Estimates for ideal, clean interfaces

Within ML-r²SCAN+rVV10, vanadium(110) bonded to diniobium carbide (0001) (remark: this method has passed no lab check, and failed one on pairs that react) is found to have an interface separation energy of 5.2 J/m².
Within ML-r²SCAN+rVV10, the Zr$_{5}$Ge$_{3}$(10-10)/zirconium disilicide (021) interface is found to have a work of separation per unit area of 3.13 J/m².
Within ML-r²SCAN+rVV10, the cubic cadmium sulfide (100)/cubic copper(I) iodide (100) interface is found to have a work of separation per unit area of 1.24 J/m².
the ZrCoBi(110)/ruthenium monosilicide (100) interface was studied in ML-r²SCAN+rVV10, where its work of separation per unit area equals 2.78 J/m².
Within ML-r²SCAN+rVV10, the triiron aluminide (110)/hexagonal cobalt(0001) interface is found to have a work of separation per unit area of 5.07 J/m².
the aluminum(100)/MgBe$_{2}$N$_{2}$(10-11) interface was studied in ML-r²SCAN+rVV10 (remark: this method failed a lab check: work of separation), where its work of separation per unit area equals 0.49 J/m².
the niobium iron antimonide (110)/cesium chloride (100) interface was studied in ML-r²SCAN+rVV10, where its work of separation per unit area equals 0.91 J/m².
Cu(111) on Mo-ended MoB2(0001) (rhombohedral MoB2 structure) was studied in ML-r²SCAN+rVV10 (remark: this method has passed no lab check, and failed one on pairs that react), where its interface separation energy equals 3.97 J/m².
palladium(001) bonded to gallium nitride (11−20) was studied in ML-r²SCAN+rVV10 (remark: this method failed its lab check), where its interface separation energy equals 2.3 J/m².
Within ML-r²SCAN+rVV10, the Ni$_{3}$Sn$_{4}$(20-1)/copper(100) interface is found to have a work of separation per unit area of 2.49 J/m².
the YGe(001)/barium stannate (100) interface was studied in ML-r²SCAN+rVV10 (remark: this method failed a lab check: work of separation), where its work of separation per unit area equals 2.49 J/m².
Within ML-r²SCAN+rVV10, Pnma Pt2Ge3(100) on P63/mmc Ti2AlN(10-10) is found to have a work of separation per unit area of 2.31 J/m².